# Values estimated by a neural network for known or invented materials (not calculations)

We ran an ML model of the study of a defect (r2SCAN, against HSE06's band edges) on C(N) in VAl2LiN4 (#121) (remark: further charges may be stable) and found that its defect's formation energy in mid-gap, under the growth that favours it is 2.56 eV.
We ran ML-r2SCAN with HSE06 band edges on Nd on Hg's site in Mg2HgZnS4 (I-42m) (in the growth that favours it most) (remark: further charges may be stable) and found that its formation energy with Fermi level in mid gap is 1.10 eV.
When O(As) in GaAs (#186) (Δμ at the growth limit of lowest defect ΔH_f) is calculated with ML-r2SCAN with HSE06 band edges (remark: further charges may be stable), the formation energy with Fermi level in mid gap is 2.37 eV.
We ran an ML model of the study of a defect (r2SCAN, against HSE06's band edges, with one trapped carrier's self-interaction removed) on Sc on Ge's site in Mg2GeO4 (Pnma) (remark: further charges may be stable) and found that its defect's formation energy in mid-gap, under the growth that favours it is 2.04 eV.
We ran ML-r2SCAN with HSE06 band edges on O(i) in AlInO3 (#148) (Δμ at the growth limit of lowest defect ΔH_f) (remark: further charges may be stable) and found that its formation energy with Fermi level in mid gap is 3.53 eV.
When Mg(Bi) in Bi2SrS4 (#62) is calculated with an ML model of the study of a defect (r2SCAN, against HSE06's band edges) (remark: further charges may be stable), the defect's formation energy in mid-gap, under the growth that favours it is 0.50 eV.
We ran ML-r2SCAN+rVV10 with HSE06 band edges on Bi(S) in Cd3Se2S (#9) (Δμ at the growth limit of lowest defect ΔH_f) (remark: further charges may be stable) and found that its formation energy with Fermi level in mid gap is 1.56 eV.
When Sr on Ag's site in AgZn2InTe4 (I-42m) (in the growth that favours it most) is calculated with ML-r2SCAN+rVV10 with HSE06 band edges (remark: further charges may be stable), the formation energy with Fermi level in mid gap is 1.77 eV.
We ran an ML model of the study of a defect (r2SCAN, against HSE06's band edges, with one trapped carrier's self-interaction removed) on Eu(Cd) in GaCd2SbO6 (#225) (remark: further charges may be stable) and found that its defect's formation energy in mid-gap, under the growth that favours it is -0.53 eV.
We ran ML-r2SCAN with HSE06 band edges on O(S) in ordered CuGaSe0.5S1.5 (#5) (Δμ at the growth limit of lowest defect ΔH_f) (remark: further charges may be stable) and found that its formation energy with Fermi level in mid gap is 0.80 eV.
When Ca(Tm) in pyrochlore Ti2Tm2O7 (Δμ at the growth limit of lowest defect ΔH_f) is calculated with ML-r2SCAN with HSE06 band edges (remark: further charges may be stable), the formation energy with Fermi level in mid gap is 0.06 eV.
When interstitial Cs in Cs3NaSn4 (Cmcm) (in the growth that favours it most) is calculated with ML-r2SCAN+rVV10 with HSE06 band edges (remark: further charges may be stable), the formation energy with Fermi level in mid gap is 0.86 eV.